A fitted model's guesses for real and hypothetical materials:

ML-r2SCAN gives GaSc2Li2N3 [P2] an energy of formation of -1.27 eV/atom.
ML-r2SCAN predicts that AlNiFe2Sc [P4/mmm] has an energy of formation of -0.18 eV/atom.